{"formula": "LiPF4", "sg": "P213", "xc": "ML-r2SCAN", "integrated intensity of the strongest infrared absorption band [km/mol]": 795}
{"formula": "ZnAlMoO4", "sg": "Imma", "xc": "ML-r2SCAN+U and HSE06", "integrated intensity of the strongest infrared absorption band [km/mol]": 1049}
{"formula": "lithium nitridotungstate", "sg": "No. 137", "xc": "ML-r2SCAN", "integrated intensity of the strongest infrared absorption band [km/mol]": 2521}
{"formula": "RbSnH3", "sg": "No. 160", "xc": "ML-r2SCAN", "integrated intensity of the strongest infrared absorption band [km/mol]": 4463}
{"formula": "LiGaAs2O7", "sg": "No. 5", "xc": "ML-r2SCAN+U and HSE06", "integrated intensity of the strongest infrared absorption band [km/mol]": 1202}
{"formula": "SrSeO3", "sg": "P21/m", "xc": "ML-r2SCAN", "integrated intensity of the strongest infrared absorption band [km/mol]": 684}
{"formula": "CaB2C6", "sg": "No. 42", "xc": "ML-r2SCAN", "integrated intensity of the strongest infrared absorption band [km/mol]": 3988}
{"formula": "Ti2FePtSb2", "sg": "No. 122", "xc": "ML-r2SCAN", "integrated intensity of the strongest infrared absorption band [km/mol]": 1766}
{"formula": "GaSiS3", "sg": "No. 162", "xc": "ML-r2SCAN+rVV10 and r2SCAN", "integrated intensity of the strongest infrared absorption band [km/mol]": 1095}
{"formula": "Zn2Si3Ni4O12", "sg": "No. 71", "xc": "ML-r2SCAN+U and HSE06", "integrated intensity of the strongest infrared absorption band [km/mol]": 2450}
{"formula": "NdP5", "sg": "No. 11", "xc": "ML-r2SCAN", "integrated intensity of the strongest infrared absorption band [km/mol]": 198}
{"formula": "Ni2Bi6SO14", "sg": "No. 12", "xc": "ML-r2SCAN", "integrated intensity of the strongest infrared absorption band [km/mol]": 2897}
{"formula": "KNa2Ta2F13", "sg": "No. 164", "xc": "ML-r2SCAN", "integrated intensity of the strongest infrared absorption band [km/mol]": 1150}
{"formula": "Mg5(BO3)3F", "sg": "Pnma", "xc": "ML-r2SCAN", "integrated intensity of the strongest infrared absorption band [km/mol]": 2317}
{"formula": "Ba9Sr3Ge4O4", "sg": "No. 62", "xc": "ML-r2SCAN+rVV10 and r2SCAN", "integrated intensity of the strongest infrared absorption band [km/mol]": 2034}
{"formula": "Ti2NiIrO6", "sg": "No. 70", "xc": "ML-r2SCAN+U and HSE06", "integrated intensity of the strongest infrared absorption band [km/mol]": 2179}
{"formula": "SrEuF5", "sg": "No. 15", "xc": "ML-r2SCAN", "integrated intensity of the strongest infrared absorption band [km/mol]": 401}
{"formula": "RbErTlTe2S2", "sg": "P-1", "xc": "ML-r2SCAN+rVV10 and r2SCAN", "integrated intensity of the strongest infrared absorption band [km/mol]": 398}
{"formula": "Ni3(SeO3)3·H2O", "sg": "No. 2", "xc": "ML-r2SCAN+U and HSE06", "integrated intensity of the strongest infrared absorption band [km/mol]": 2076}
{"formula": "Pr2TiO5", "sg": "No. 62", "xc": "ML-r2SCAN", "integrated intensity of the strongest infrared absorption band [km/mol]": 1512}
{"formula": "InAlSiS4", "sg": "I222", "xc": "ML-r2SCAN", "integrated intensity of the strongest infrared absorption band [km/mol]": 724}
{"formula": "BaBi2Sc2O7", "sg": "No. 155", "xc": "ML-r2SCAN", "integrated intensity of the strongest infrared absorption band [km/mol]": 3062}
{"formula": "CsAgUTe3", "sg": "No. 140", "xc": "ML-r2SCAN", "integrated intensity of the strongest infrared absorption band [km/mol]": 297}
{"formula": "Y3ScAl4Ge2O16", "sg": "No. 55", "xc": "ML-r2SCAN", "integrated intensity of the strongest infrared absorption band [km/mol]": 2253}
{"formula": "Li3AlO4", "sg": "No. 13", "xc": "ML-r2SCAN and HSE06", "integrated intensity of the strongest infrared absorption band [km/mol]": 721}
{"formula": "ZnGeSbP", "sg": "No. 24", "xc": "ML-r2SCAN", "integrated intensity of the strongest infrared absorption band [km/mol]": 159}
{"formula": "Tl2AsF6", "sg": "No. 225", "xc": "ML-r2SCAN+U and HSE06", "integrated intensity of the strongest infrared absorption band [km/mol]": 1336}
{"formula": "LiCa3CoO6", "sg": "No. 167", "xc": "ML-r2SCAN", "integrated intensity of the strongest infrared absorption band [km/mol]": 1858}
{"formula": "CaNiP4O12", "sg": "No. 15", "xc": "ML-r2SCAN+U and HSE06", "integrated intensity of the strongest infrared absorption band [km/mol]": 2145}
{"formula": "Ni2Se", "sg": "Pn-3m", "xc": "ML-r2SCAN", "integrated intensity of the strongest infrared absorption band [km/mol]": 364}
{"formula": "NaLiAl2Se4O16", "sg": "No. 19", "xc": "ML-r2SCAN", "integrated intensity of the strongest infrared absorption band [km/mol]": 1452}
{"formula": "ScFe2Se2SO15", "sg": "No. 166", "xc": "ML-r2SCAN", "integrated intensity of the strongest infrared absorption band [km/mol]": 5015}